Task: estimate the ML-r2SCAN+rVV10 result for Pnma NiGe(101) grown on Fm-3m PaN(111) (remark: this method failed a lab check).
Answer: interface separation energy 3.7 J m⁻²

Q: What does ML-DD-RSH-CAM give for a Li-on-Mg substitution (Li_Mg) in orthorhombic BaMgO2 [Cmcm, #63] (remark: further charges may be stable)?
A: The acceptor level (0/−) above E_v is 2.0 eV.